Surrogate-model predictions for materials that may not exist (not calculations)

Calculations on orthorhombic ordered Sr0.5Ca0.5UO4 in Pbcm with ML-r2SCAN shifted to the HSE06 gap yield an ideal solar cell efficiency for a 0.5 μm thick absorber with direct absorption only of 0.1 %.
Calculations on triclinic IrS3O in P1 with ML-r2SCAN+rVV10 yield a vibrational free energy at 600 K of -73 meV atom⁻¹.
Calculations on hexagonal Sr3PtZn3Ge2 in P-62m with ML-DFT (r2SCAN) yield a 633 nm reflectance of 54.4 %.
With ML-DFT (r2SCAN), we obtain for tetragonal Ti4ZnAl11 in P4mm a Fermi velocity vF (rms) of 4.74 ×10⁵ m/s.
Calculations on rhombohedral La2MgHfO6 in R3 with ML-r2SCAN shifted to the HSE06 gap yield a Vd of 43.1.
With ML-DFT (r2SCAN), we obtain for LaZn in Pm-3m a solar absorptance αs (opaque) of 37.2 %.
Calculations on tetragonal ordered HgTe0.25Se0.75 in I-42m with ML-r2SCAN+rVV10 yield a mean acoustic wave velocity of 1.43 km s⁻¹.
With ML-DFT (r2SCAN), we obtain for rhombohedral Zr8MnTe3O2 in R-3m a spin polarization ratio at the Fermi energy (absolute value) of 1.0 %.
With ML-r2SCAN+U, we obtain for trigonal Sb2VF9 in P-3m1 an elastic anisotropy (universal index) of 5.8.
Calculations on rhombohedral SiBi4Te7 in R32 with ML-vdW-DF3-opt2 yield a mass per unit volume of 7.31 g/cm3.
With ML-DFT (r2SCAN), we obtain for La2WCo3Ge4 in P-4m2 a mass per unit volume of 8.72 g/cm3.
With ML-hybrid DFT (HSE06), we obtain for triclinic C12H24N10O8Zn in P-1 an estimated direct band gap of 4.20 eV.
With ML-DFT (r2SCAN), we obtain for triclinic Ba2B2O5 in P-1 a hole polaron coupling constant (Froehlich alpha) of 10.5.
With ML-DFT (r2SCAN), we obtain for tetragonal Al2GeO in I-42d a bulk modulus B of 88 GPa.
Calculations on monoclinic Au2MnS6 in C2/m with ML-r2SCAN+rVV10 shifted to the HSE06 gap yield a long-wavelength birefringence of 1.39.
With ML-DFT (r2SCAN), we obtain for monoclinic Pd3Au8 in C2/m an imaginary relative permittivity (2nk) at 633 nm of 14.9.
With ML-DFT (r2SCAN), we obtain for tetragonal MgPt7Bi2As2 in I4/mmm an Im ε_inter at ħω = 0.5 eV of 78.
Calculations on monoclinic Rb2Pb2S3 in C2/c with ML-hybrid DFT (HSE06) yield an estimated E_gap with SO coupling of 1.90 eV.
Calculations on rhombohedral ZrNI in R-3m (at a temperature of 300 K) with ML-r2SCAN+rVV10 yield a percent of heat-carrying phonon scattering due to four-phonon processes of 4.24.
Calculations on orthorhombic Fe3ONSe2 in Pnma with ML-r2SCAN + SOC yield a valence-band spin-splitting coefficient α of 0.0000 eV Å.
Calculations on hexagonal Sr2Ta14Re2O45 in P-6c2 with ML-r2SCAN shifted to the HSE06 gap yield a long-wavelength birefringence of 0.051.
Calculations on amorphous titanium-tellurium-sulfur (20 at.% Ti, 43 at.% Te and 37 at.% S) with ML-r2SCAN+rVV10 (remark: a learned potential made the glass) yield an average bond distance of 2.512 Å.
With ML-DFT (r2SCAN), we obtain for monoclinic SrSc3C3N6F5 in P2 an estimated band gap volume deformation potential of -0.92 eV.
With ML-r2SCAN+U+rVV10, we obtain for orthorhombic CoCrO2F2 in Pmm2 a fractional change in magnetic moment per fractional change in volume of 0.10.